# ML estimates for known or invented materials (not calculations)

Crystal  Symmetry  System  Theory  Remark  Result
Ga1 Hf4 N11 W3  I4/mmm  -  ML-r2SCAN  -  shear modulus G 140 GPa
2L-GaH  -  -  ML-r2SCAN+rVV10  this method failed a lab check  work of separation W_sep 0.300 J/m2
Bi8 Ge2 S3 Se3  P6mm  -  ML-HSE06  -  predicted energy band gap 0.00 eV
rhodium  -  dilute-limit Ag incorporation  ML-r2SCAN  -  solution energy relative to the elemental solute 1.13 eV
junction between GaP0.0625As0.9375 and Mg0.6875Cd0.3125Se grown on GaSb(001)  -  -  ML-HSE06 + SOC  this method failed a lab check  valence band lineup (first layer measured from the second layer) 1.57 eV
amorphous C76B6Fe3Ta15  -  -  ML-r2SCAN  a learned potential made the glass  energy of formation 0.21 eV per atom
Nb3Ga2/ZnSe(001) interface  -  -  ML-r2SCAN with HSE06 band edges  this method failed a lab check  φ_Bn 1.16 eV
Hf7 Ni7 O24 Zn1 Zr1  R-3  -  ML-r2SCAN+U and HSE06  -  static dielectric constant 17.1
O9 P2 Zn4  P21  Si-on-Zn substitution, under the most favorable growth conditions for the defect  ML-r2SCAN with HSE06 band edges  further charges may be stable  formation energy with the Fermi level at midgap 0.53 eV
Cd1 Cu2 Ge1 Te4  I-42m  Ti-on-Cd substitution  ML-r2SCAN+rVV10 with HSE06 band edges  further charges may be stable  (+/0) defect level above the top of the valence band 0.36 eV
(N2H5)4(P4O12)  P-1  -  ML-HSE06  -  predicted energy band gap 6.98 eV
yttrium niobate  C2/c  W-on-Nb substitution  ML-HSE06  further charges may be stable  (0/-) defect level above the top of the valence band 4.69 eV
Na3AsS4  I-42m  (001) surface  ML-r2SCAN  -  E_vac − E_VBM 5.69 eV
Al2 Cl8 Cs1 Na1  R-3  -  ML-r2SCAN+rVV10  -  hole effective mass 11.1 m₀
junction between BaZrO3 and Sr0.5Ba0.5GeO3 grown on SrTiO3(001)  -  -  an ML model of a dielectric-dependent hybrid + SOC  this method failed a lab check  conduction band lineup (second layer measured from the first layer) -3.02 eV
Mg1 O6 Sr2 Te1  R-3  -  ML-r2SCAN  -  shear modulus G 72 GPa
amorphous iron-molybdenum-lanthanum-boron (48 at.% Fe, 13 at.% Mo, 7 at.% La and 32 at.% B)  -  -  ML-r2SCAN  a learned potential made the glass  energy of formation 0.01 eV per atom
Be2 Ge1 N4 Sn1  Pmn21  (010)-oriented surface  an ML model of the study of adsorption in HSE06+D4 (starting from r2SCAN's structures)  -  ΔE_ads(NH3) at the HSE06-D4 level -1.34 eV
Ca2 Cr1 Te6 W1  P21/c  (001)-oriented surface  ML-r2SCAN  -  γ_surf 0.28 J/m2
B4 La1 Ti4  P42/n  (100)-oriented surface  an ML model of the study of adsorption in HSE06 (starting from r2SCAN's structures)  -  HSE06-calculated sulfur adsorption energy ΔE_S -3.60 eV
Ga2 La1 Ru1  Cmcm  (021)-oriented surface  ML-r2SCAN  -  work function Φ 3.28 eV
I4/mcm Mo5Si3(110) on Pnma PtGe(001)  -  -  ML-r2SCAN+rVV10  this method failed a lab check  W_sep 3.16 J/m2
LaBaZnIn2  I-4m2  -  ML-r2SCAN  -  predicted energy band gap 0.00 eV
Be2 Cu1 Ga1 Hg2 Te6  P21  -  ML-r2SCAN+rVV10  -  predicted energy band gap 0.99 eV
glassy Nb-Si-W-O (cation ratio Nb:Si:W = 51:26:23)  -  -  ML-r2SCAN+rVV10  a learned potential made the glass  energy of formation -2.65 eV per atom
Immm Nb3B4(001) on Fm-3m Cs2PbCl6(110)  -  -  ML-r2SCAN+rVV10 with HSE06 band edges  this method failed a lab check  φ_Bn -0.29 eV
K2ZnNpO6  Fm-3m  -  ML-r2SCAN  -  predicted energy band gap 0.67 eV
crystalline WTaN2/amorphous HfO2 interface, interfacial oxygen 7 nm⁻²  -  -  ML-r2SCAN  a learned potential made the glass  unrelaxed work of separation 4.31 J/m2
glassy barium-germanium-arsenic-sulfur (8 at.% Ba, 62 at.% Ge, 7 at.% As and 23 at.% S)  -  -  ML-r2SCAN+rVV10  a learned potential made the glass  energy of formation -0.22 eV per atom
Ca2 Cs2 O12 Se3  P213  -  ML-HSE06  -  static dielectric constant 7.0
junction between GaP0.375As0.625 and InP grown on Zn0.875Cd0.125Se(001)  -  -  ML-HSE06 + SOC  this method failed a lab check  valence band lineup (first layer measured from the second layer) 0.25 eV
Br1 F1 La5 Si2  C2/c  -  ML-r2SCAN  -  predicted energy band gap 0.00 eV